Surrogate-model predictions

C2/m TaTe2(20-1)/F-43m InSb(110) junction
functional: estimated r2SCAN+rVV10
remark: this method failed a lab check: work of separation
work of separation: 0.29 J/m²

Pm-3m TmIn3(100) on P6/mmm YB2(10-11)
functional: estimated r2SCAN+rVV10
work of separation: 2.17 J/m²

Cmcm BaPd(010)/P4/mmm NbIr(101) junction
functional: estimated r2SCAN+rVV10
work of separation: 1.92 J/m²

F-43m AlSb(100)/R-3m Ca2AsI(10-14) junction
functional: estimated r2SCAN+rVV10
work of separation: 1.04 J/m²

P4/nmm InBi(001)/P6_3/mmc V2AlC(0001) junction
functional: estimated r2SCAN+rVV10
work of separation: 1.93 J/m²

Fm-3m ScS(100)/Pm-3m LaSn3(110) junction
functional: estimated r2SCAN+rVV10
work of separation: 0.8 J/m²

Fm-3m Co(100)/Cmce Ba2PdF6(100) junction
functional: estimated r2SCAN+rVV10
remark: this method failed a lab check: work of separation
work of separation: 0.73 J/m²

Cmcm NiB(010)/P-3m1 HfTe2(0001) junction
functional: estimated r2SCAN+rVV10
work of separation: 0.67 J/m²